# Output of a DFT surrogate for known or invented materials (not simulated directly)

Task: estimate the ML-DFT-HSE06 result for Dy5W(BO3)6 (No. 2) (remark: without LO-TO splitting).
Answer: highest optical phonon frequency at Γ 1405 cm^-1

Task: estimate the ML-PBEsol+U result for SrGdMnRhO6 (P21) (remark: without LO-TO splitting).
Answer: highest optical phonon frequency at Γ 671 cm^-1

Task: estimate the ML-DFT-r2SCAN result for AgGaS2 (No. 122) (remark: without LO-TO splitting).
Answer: highest optical phonon frequency at Γ 361 cm^-1

Task: estimate the ML-r2SCAN+rVV10 result for ordered Hg0.25Cd0.5Zn0.25Se (No. 121) (remark: without LO-TO splitting).
Answer: highest optical phonon frequency at Γ 208 cm^-1

Task: estimate the ML-DFT-r2SCAN result for Nd4NiSi3O13 (No. 1) (remark: without LO-TO splitting).
Answer: highest optical phonon frequency at Γ 1006 cm^-1

Task: estimate the ML-DFT-HSE06 result for KN3H (No. 1) (remark: without LO-TO splitting).
Answer: highest optical phonon frequency at Γ 3427 cm^-1

Q: What does ML-DFT-r2SCAN give for CuZn (No. 221) (remark: without LO-TO splitting)?
A: The highest optical phonon frequency at Γ is 199 cm^-1.

Q: What does ML-DFT-r2SCAN give for Li2La6Sn2S7O7 (No. 2) (remark: without LO-TO splitting)?
A: The highest optical phonon frequency at Γ is 609 cm^-1.

Q: What does ML-DFT-r2SCAN give for Li6Ca6Mo6As2O33 (No. 15) (remark: without LO-TO splitting)?
A: The highest optical phonon frequency at Γ is 960 cm^-1.

Q: What does ML-r2SCAN+rVV10 give for Pb2BiScTe2S3 (No. 59) (remark: without LO-TO splitting)?
A: The highest optical phonon frequency at Γ is 297 cm^-1.

Task: estimate the ML-DFT-r2SCAN result for Ga4CO4 (No. 36) (remark: without LO-TO splitting).
Answer: highest optical phonon frequency at Γ 870 cm^-1

Q: What does ML-PBE0 give for AcHfNbO6 (P21/c) (remark: without LO-TO splitting)?
A: The highest optical phonon frequency at Γ is 817 cm^-1.

Q: What does ML-DFT-r2SCAN give for Tm6TeS12 (R-3) (remark: without LO-TO splitting)?
A: The highest optical phonon frequency at Γ is 360 cm^-1.

Q: What does ML-r2SCANh give for ordered ZnSiAs0.5P1.5 (No. 5) (remark: without LO-TO splitting)?
A: The highest optical phonon frequency at Γ is 489 cm^-1.

Task: estimate the ML-r2SCAN+U result for SnMoO4 (No. 109) (remark: without LO-TO splitting).
Answer: highest optical phonon frequency at Γ 749 cm^-1

Task: estimate the ML-DFT-r2SCAN result for spinel CuFeCr4S8 (remark: without LO-TO splitting).
Answer: highest optical phonon frequency at Γ 383 cm^-1

Task: estimate the ML-DFT-r2SCAN result for FeSb2Se4 (No. 62) (remark: without LO-TO splitting).
Answer: highest optical phonon frequency at Γ 237 cm^-1

Task: estimate the ML-r2SCAN+U+rVV10 result for Li2BeNi3Te3O8 (Pnma) (remark: without LO-TO splitting).
Answer: highest optical phonon frequency at Γ 960 cm^-1

Task: estimate the ML-DFT-r2SCAN result for Ag2CuIrO4 (No. 10) (remark: without LO-TO splitting).
Answer: highest optical phonon frequency at Γ 660 cm^-1

Task: estimate the ML-DFT-r2SCAN result for Li2Ti4O9 (No. 165) (remark: without LO-TO splitting).
Answer: highest optical phonon frequency at Γ 815 cm^-1

Q: What does ML-r2SCANh give for AgNbO4 (No. 2) (remark: without LO-TO splitting)?
A: The highest optical phonon frequency at Γ is 870 cm^-1.

Q: What does ML-DFT-r2SCAN give for LaPtZn2Ga (No. 1) (remark: without LO-TO splitting)?
A: The highest optical phonon frequency at Γ is 210 cm^-1.

Q: What does ML-r2SCAN+rVV10 give for ordered Sr0.2Ca0.8Te (No. 12) (remark: without LO-TO splitting)?
A: The highest optical phonon frequency at Γ is 204 cm^-1.

Task: estimate the ML-r2SCAN+U result for MgTi5S10 (No. 1) (remark: without LO-TO splitting).
Answer: highest optical phonon frequency at Γ 404 cm^-1